Learned estimates of DFT results for known or invented materials (not first-principles results)

crystal & space group & case & functional & remark & (0/1−) defect level above the top of the valence band [eV] \\
\hline
SrGa2Ge2O8 & P21/c & Mg on Ga's site & ML-HSE06 & further charges may be stable & 1.20 \\